Compound	Space group	Theory	Shear modulus [GPa]
B6FeMn2	P63/mmc, No. 194	ML-r2SCAN	219
CrNiRu3	P21/m, No. 11	ML-r2SCAN	130
Au4Ca3CuIn7Zn3	Pm, No. 6	ML-r2SCAN	25
Ba35GeO36	P3m1, No. 156	ML-r2SCAN	28
Ga8Ir3O20Pt	Pnnm, No. 58	ML-r2SCAN	73
CoPdRhSc	P-62m, No. 189	ML-r2SCAN	58
InN4PZn2	Pmn21, No. 31	ML-r2SCAN	88
B24Ta15Zr5	P-42c, No. 112	ML-r2SCAN	220
Hf6ZnIn	P4/m	ML-r2SCAN	58
Ag2CuSe4Tl	Cc, No. 9	ML-r²SCAN+U	9
Li4Al3Si3O12Br	C2/m	ML-r2SCAN	34
OS3Te2	P21/m, No. 11	ML-r²SCAN+rVV10	14
Ba2Au4Fe3Ag	P-4m2	ML-r2SCAN	19
CdMgSe2	Pnnm, No. 58	ML-r²SCAN+rVV10	16
Ga2GePd2	P-3m1, No. 164	ML-PBEsol	33
CuLiSe	F-43m, No. 216	ML-r²SCAN+rVV10	32